{"formula": "interface of GaSb with GaAs0.125Sb0.875 on a (110) InP substrate", "xc": "ML-HSE06+SOC", "remark": "this method failed a lab check", "CBO (GaAs0.125Sb0.875 − GaSb) [eV]": -0.02}
{"formula": "interface of Hg0.5625Cd0.4375Se with MgS0.25Se0.4375Te0.3125 on a (001) MgSe0.625Te0.375 substrate", "xc": "ML-HSE06+SOC", "remark": "this method failed a lab check", "CBO (MgS0.25Se0.4375Te0.3125 − Hg0.5625Cd0.4375Se) [eV]": 1.72}
{"formula": "In0.4375Ga0.5625As0.25P0.75/AlAs0.25Sb0.75 on In0.875Al0.125As(001)", "xc": "ML-HSE06+SOC", "remark": "this method failed a lab check", "CBO (AlAs0.25Sb0.75 − In0.4375Ga0.5625As0.25P0.75) [eV]": 0.80}
{"formula": "interface of ZnSe with Cd0.0625Mg0.9375Se on a (001) GaAs substrate", "xc": "ML-HSE06+SOC", "remark": "this method failed a lab check", "CBO (Cd0.0625Mg0.9375Se − ZnSe) [eV]": 0.28}